Estimates, from a fitted model

Recall: the ML-estimated energy gap of SbOI is 1.82 eV.